Estimated by a model fitted to DFT

film of Cr(110) [Im-3m] on Ca4P2O(001) [I4/mmm] by ML-r2SCAN+rVV10 (remark: this method failed a lab check: work of separation) -> work of separation 1.47 J/m²
R-3m HgIn(10-14) on Pna21 BeSiN2(100) by ML-r2SCAN+rVV10 (remark: this method failed a lab check: work of separation) -> work of separation 1.37 J/m²
Fm-3m Mg2Si(110) on I-42d AgGaTe2(110) by ML-r2SCAN+rVV10 -> work of separation 1.41 J/m²
film of WC(11-20) [P-6m2] on Ir3Si4(100) [Pnma] by ML-r2SCAN+rVV10 -> work of separation 4.02 J/m²
film of Pd7Se2(001) [P21/c] on YB6(110) [Pm-3m] by ML-r2SCAN+rVV10 -> work of separation 3 J/m²
film of PtGe2(101) [Pnnm] on ScB2(0001) [P6/mmm] by ML-r2SCAN+rVV10 -> work of separation 3.5 J/m²
P-3m1 SiTe2(0001) on P63/mmc Li3P(10-10) by ML-r2SCAN+rVV10 (remark: this method failed a lab check: work of separation) -> work of separation 0.4 J/m²
film of AlInP2(100) [P-4m2] [zincblende (110)] on SnTe(110) [Fm-3m] by ML-r2SCAN+rVV10 -> work of separation 0.48 J/m²
I-43d Y2C3(110) on P21/m TaSe3(001) by ML-r2SCAN+rVV10 -> work of separation 2.19 J/m²
Ni2Si(210)–La(001) interface by ML-r2SCAN+rVV10 (remark: this method has passed no lab check, and failed one on pairs that react) -> work of separation 2.9 J/m²
film of Ni3Sn4(100) [C2/m] on CuGaSe2(101) [I-42d] by ML-r2SCAN+rVV10 (remark: this method failed a lab check: work of separation) -> work of separation 1.56 J/m²
P63/mmc Hf(10-10) on R-3c Ga2O3(10-11) by ML-r2SCAN+rVV10 (remark: this method failed a lab check: work of separation) -> work of separation 3.98 J/m²
P6/mmm NbAu2(10-10) on I4/mcm Zr2Ni(110) by ML-r2SCAN+rVV10 -> work of separation 4.59 J/m²
I4/mmm Pt2Si(100) on Pm-3m YbHg(100) by ML-r2SCAN+rVV10 -> work of separation 3.36 J/m²
baddeleyite-type ZrO2(111)–Pt(001) interface by ML-r2SCAN+rVV10 (remark: this method failed a lab check: a work of adhesion's change between two substrates) -> work of separation 1.34 J/m²
film of CrBr3(0001) [R-3] on Cs2TeCl6(111) [Fm-3m] by ML-r2SCAN+rVV10 -> work of separation 0.22 J/m²
film of Na2HgO2(001) [I4/mmm] on SnO(001) [P4/nmm] by ML-r2SCAN+rVV10 -> work of separation 0.23 J/m²
film of TaAs2(20-1) [C2/m] on TiS2(0001) [P-3m1] by ML-r2SCAN+rVV10 (remark: this method failed a lab check: work of separation) -> work of separation 0.51 J/m²
film of BaMg2Bi2(10-11) [P-3m1] on KAs(001) [P212121] by ML-r2SCAN+rVV10 -> work of separation 0.39 J/m²
film of Mo(100) [Im-3m] on TiSe(10-10) [P63/mmc] by ML-r2SCAN+rVV10 -> work of separation 3.13 J/m²
film of Zr3Ge(100) [P42/n] on Rh(110) [Fm-3m] by ML-r2SCAN+rVV10 -> work of separation 5.38 J/m²
film of Pt2Si(100) [I4/mmm] on BaSiF6(11-20) [R-3m] by ML-r2SCAN+rVV10 (remark: this method failed a lab check: work of separation) -> work of separation 0.3 J/m²
RuB2(210)–Tl(0001) interface by ML-r2SCAN+rVV10 (remark: this method has passed no lab check, and failed one on pairs that react) -> work of separation 1.56 J/m²
film of NbAs(101) [I41md] on La2O2S(01-11) [P-3m1] by ML-r2SCAN+rVV10 (remark: this method failed a lab check: work of separation) -> work of separation 1.22 J/m²
film of CdCl2(0001) [R-3m] on Ga2Te5(100) [I4/m] by ML-r2SCAN+rVV10 -> work of separation 0.15 J/m²
film of LaH2(110) [Fm-3m] on Sc5Ge3(10-10) [P63/mcm] by ML-r2SCAN+rVV10 -> work of separation 1.63 J/m²
film of Nb2B3(010) [Cmcm] on NbN(10-10) [P-6m2] by ML-r2SCAN+rVV10 -> work of separation 3.62 J/m²
film of RbCl(110) [Fm-3m] on NaInS2(10-14) [R-3m] by ML-r2SCAN+rVV10 -> work of separation 0.34 J/m²
film of Sb(01-15) [R-3m] on KLaO2(0001) [R-3m] by ML-r2SCAN+rVV10 (remark: this method failed a lab check: work of separation) -> work of separation 0.3 J/m²
film of Nb2AlC(0001) [P63/mmc] on Ta(100) [Im-3m] by ML-r2SCAN+rVV10 -> work of separation 4.31 J/m²
film of TaB2(10-11) [P6/mmm] on MgH2(100) [P42/mnm] by ML-r2SCAN+rVV10 (remark: this method failed a lab check: work of separation) -> work of separation 1.62 J/m²
P4/nmm ZrS(001) on Fd-3m LaRh2(100) by ML-r2SCAN+rVV10 -> work of separation 1.83 J/m²